Properties predicted by machine learning for possibly hypothetical materials (not calculations):

When Hf3Zr3Sc10As13P2 in P2/m is calculated with ML-r²SCAN, the shear modulus G is 69 GPa.
We ran ML-HSE06+SOC on the junction between In0.625Ga0.375As0.5625Sb0.4375 and InGaSb (In content 6.25%) grown on Zn0.8125Mg0.1875Te(001) (remark: this method failed a lab check) and found that its conduction-band edge of the second layer above that of the first layer is 0.56 eV.
We ran ML-r²SCAN on Cs2RbCa3H9 in R-3m and found that its ΔEf is -0.47 eV/atom.
When melt-quenched amorphous Mg0.84B0.16O0.586N0.329 is calculated with ML-r2SCAN+rVV10 (remark: a learned potential made the glass), the Young modulus is 115 GPa.
We ran ML-r2SCAN+U+rVV10 on Mn(H2AsO4)2·4H2O in #2 and found that its conduction-band effective mass is 0.51 m₀.
When RbIn4As3Se2 in #115 is calculated with ML-r²SCAN, the r2SCAN electronic dielectric constant is 8.7.
We ran ML-r²SCAN on ZrO2 with an Y3Tl overlayer, interfacial oxygen 4.5 nm⁻² (remark: a learned potential made the glass) and found that its work of separation W_sep without relaxation is 4.43 J m-2.
When In32As31S(2 1 0) in #215 is calculated with ML-r2SCAN+rVV10, the surface energy per unit area is 0.88 J m-2.
When the junction between Al0.5625Ga0.4375As0.3125P0.6875 and AlAsSb (Sb content 6.25%) grown on In0.3125Al0.6875P(001) is calculated with ML-HSE06+SOC (remark: this method failed a lab check), the conduction-band edge of the second layer above that of the first layer is -0.04 eV.
We ran ML-r²SCAN on intermetallic Pt5Au4(1 1 -2) in #2 and found that its workfunction is 5.56 eV.
We ran ML-r²SCAN on Zr5Fe4ReC5H5 in #84 and found that its estimated energy gap is 0.00 eV.
We ran ML-r2SCAN+rVV10 on Cs2PaBr5F in #107 and found that its mh* is 48 m₀.